compound, space group, method, remark, largest spin moment within a sphere [μB]
orthorhombic VMoB3, Cmcm, ML-DFT (r2SCAN), -, 0.41
orthorhombic La5CoBi2, Pbam, ML-DFT (r2SCAN), -, 0.49
hexagonal Zr3Cu3Al2, P63/mcm, ML-DFT (r2SCAN), -, 0.27
hexagonal Y3Fe7Pt2, P63/mmc, ML-DFT (r2SCAN), -, 2.88
hexagonal VTiMnNi, P63/mmc, ML-DFT (r2SCAN), -, 2.85
monoclinic Sr2Cr2ZnMnO8, C2/m, ML-r2SCAN+U, -, 2.66
orthorhombic Ca5MnMg4, Pmmm, ML-DFT (r2SCAN), -, 4.13
monoclinic Si4BaNi11, P2/m, ML-DFT (r2SCAN), -, 0.30
tetragonal Ba2CuO2S, P4/mmm, ML-DFT (r2SCAN), -, 0.48
Y2ZnFeS6, Pnma, ML-r2SCAN+U, -, 3.45
monoclinic SmMnVCo2P4, P21/m, ML-DFT (r2SCAN), 4f moments left out, 2.90
monoclinic NaTl2UCl6, C2/m, ML-r2SCAN+U+rVV10, -, 2.65